These calculated values have been blurred a little, so none is exact.

Modelling the nitrogen–vacancy pair moving on the selenium sublattice in bulk 2H-tungsten diselenide (P6<sub>3</sub>/mmc, q=-1) with approximate r²SCAN, one finds that the migration barrier (within the (0 0 1) plane) is about 2.74 eV.
Based on approximate r²SCAN+rVV10 with HSE06 band edges, the electron barrier for Pt<sub>3</sub>Sn(111) deposited on LaScO<sub>3</sub>(001) (orthorhombic perovskite type) is estimated at 3.37 eV.
The value we adopt for the approximate HSE metastable transition level below conduction band (-1/-2) of the oxygen-tin pair (O<sub>i</sub>–Sn<sub>Hf</sub>) in monoclinic hafnium oxide (P2<sub>1</sub>/c) is 3.68 eV.
Next is Sb migration by the interstitial mechanism in WSe2 (P63/mmc, bulk 2H, charge 0, unpaired electrons: 1) (remark: r2SCAN's barrier changed by -0.13 eV from the smaller supercell to the larger, so it may not be converged in the cell's size), where approximate HSE puts the migration barrier (within the (0 0 1) plane) at 0.67 eV.
The approximate r²SCAN with HSE06 band edges result for the electron barrier of ZrIr<sub>2</sub>/4H-SiC(000-1) (remark: this method failed its lab check) is about 1.3 eV.
